Estimates, from a fitted model

For each compound: ML-estimated electron work function [eV]; ML-estimated bulk modulus K [gigapascals]; ML-estimated formation enthalpy [eV atom⁻¹]
Fe-Al compound Fe₂Al | 4.57, 140, -0.21
P₂S₂Te | 5.11, 15, -0.13
Ga₄Te₃ | 4.61, 36, -0.40
cesium sodium chloride (Cs₂NaCl₃) | 3.47, 19, -2.24
YGaO4 | 4.94, 180, -2.60
aluminum indium arsenide (Al₃In₂As₅) | 4.72, 70, -0.47
Ce₂Pd₁₁Sb₃ | 4.29, 120, -0.71
AlC9O2F6 | 5.59, 13, -1.02
SnAs₂S₅.₇₆O₀.₂₄ | 5.19, 17, -0.28
FLaTe | 4.59, 71, -2.99
TaSe₁.₀₃Te₀.₉₇ | 4.99, 45, -0.67
zinc tin nitride (Zn₀.₉₂Sn₁.₀₈N₂) (P6₃mc) | 4.75, 140, -0.13
holmium cobalt germanide (Ho₂CoGe₂) | 3.42, 100, -0.81
Ru₀.₉₅Br₀.₀₅Se₁.₉ | 5.01, 150, -0.56
ZrGe | 3.88, 130, -0.92
Bi₂Te₄Zn (R3̄m) | 4.96, 34, -0.28